Estimates, from a fitted model

# ML-estimated formation enthalpy [eV/atom]; ML-estimated characteristic Debye temperature [K]
Si2Pt: -0.44, 361
scandium nickel oxide Sc2NiO4 (Fd-3m): -3.12, 557
lanthanum oxide LaO2 (I4/mmm): -3.24, 416
EuCo (Pm-3m): -0.06, 187
P0.75As2.17Co: -0.29, 445
calcium iron silicide Ca2FeSi: -0.37, 326
lithium strontium fluoride Li2SrF4: -3.64, 448
lithium nickel nitride LiNiN: -0.27, 426